| Crystal | Space group | Case | Theory | Remark | Result |
|---|---|---|---|---|---|
| Fm-3m SrSe(100) on R-3m BaGeF6(01-12), fit 2 | - | - | ML-r2SCAN+rVV10 with HSE06 band edges | - | ΔEv (SrSe relative to BaGeF6) 5.63 eV |
| orthorhombic Cr6Ge6Ho | No. 38 | Ge_i diffusion, path: the easiest | ML-r2SCAN on a learned potential's paths | - | activation barrier for hopping 0.57 eV |
| BaSnO3/LaScO3 on KNb0.75Sb0.25O3(001) | - | - | an ML model of a dielectric-dependent hybrid + SOC | this method failed a lab check | ΔEc (LaScO3 relative to BaSnO3) 3.25 eV |
| Sr0.5Pb0.5TiO3–NaTa0.25Sb0.75O3 heterointerface (substrate: KNbO3(001)) | - | - | an ML model of a dielectric-dependent hybrid + SOC | this method failed a lab check | ΔEv (Sr0.5Pb0.5TiO3 relative to NaTa0.25Sb0.75O3) 1.52 eV |